| Crystal | Symmetry | Functional | Minimum Drude plasma frequency over polarization directions [eV] |
|---|---|---|---|
| InZn5La5 | P-6m2, hexagonal | ML-r²SCAN | 2.13 |
| Zn2Ag3 | Immm, orthorhombic | ML-r²SCAN | 8.15 |
| Cu2Ga4ZrPr | P3m1, trigonal | ML-r²SCAN | 2.64 |
| Ca2Mg7Al2 | C2/m | ML-r²SCAN | 3.82 |
| SnAu2Sr | P6_3/mmc, hexagonal | ML-r²SCAN | 3.03 |
| BaIrSe3 | P2_1/m, monoclinic | ML-r2SCAN+rVV10 | 0.72 |
| In3AgPtIrLa3 | P-6, hexagonal | ML-r²SCAN | 2.60 |
| Zn6GaHf2 | C2/m, monoclinic | ML-r²SCAN | 3.93 |